# Machine-learning estimates (not calculations)

Calculations on the GaP0.0625As0.9375/Ga0.8125Al0.1875Sb interface (substrate: In0.75Ga0.25P(001)) with ML-HSE06 + SOC (remark: this method failed a lab check) yield a band offset VBM(first layer) − VBM(second layer) of -0.8 eV.

Calculations on Ni (001) deposited on LaPO4 (010) with ML-r2SCAN+rVV10 with HSE06 band edges yield an Ec − EF at the interface of 3.6 eV.

With ML-r2SCAN+rVV10, we obtain for ML MoSSe (Se side down) supported on TiTe2 an unrelaxed separation energy per unit area of 0.3 J/m^2.

Calculations on Na2 S4 W1 (I-42m) with ML-DFT-r2SCAN yield a bulk modulus K of 18 GPa.

With ML-DFT-r2SCAN, we obtain for a neutral vacancy on the Al sublattice in ordered Ga0.875Al0.125N (F-43m) (Al-rich limit) a defect formation enthalpy ΔHf of 9.6 eV.

Calculations on (Al2O3)0.351(WO3)0.392(HfO2)0.257 glass with ML-r2SCAN+rVV10 (remark: a learned potential made the glass) yield a formation energy of -2.9 eV/atom.

Calculations on Zr3Au/Si (001) with ML-r2SCAN with HSE06 band edges (remark: this method failed a lab check) yield an Ec − EF at the interface of 0.2 eV.

With ML-r2SCAN+rVV10, we obtain for amorphous Si85Mg15 oxynitride with 7% N (remark: a learned potential made the glass) a gravimetric density of 2.4 g/cm3.

With ML-r2SCAN+U, we obtain for F1 In1 Mn2 O3 (Pnma) a formation energy per atom of -2.1 eV/atom.

Calculations on Se4 Te3 Tl2 Zr2 (Fdd2) with ML-DFT-HSE06 yield an optical dielectric constant of 11.

With ML-DFT-r2SCAN, we obtain for Be1 Pt2 (I4/mmm) a formation energy per atom of -0.6 eV/atom.

Calculations on interstitial H in AlNbO3 (Cm) with an ML model of the study of a defect (r2SCAN, against HSE06's band edges) (remark: further charges may be stable) yield a mid-gap defect formation energy in the most favourable chemical-potential limit of 2.0 eV.